# ML estimates (not simulated directly)

compound, functional, areal energy density of the interface [J/m²]
ScSb on c-BN(110), ML-r2SCAN, 2.66
Hf on Ga2AsSb(001), ML-r2SCAN, -0.60
MoAl5 contact to InAlAs2(110), ML-r2SCAN, 1.11
Au5Sn contact to AlN(000-1), ML-r2SCAN, 1.33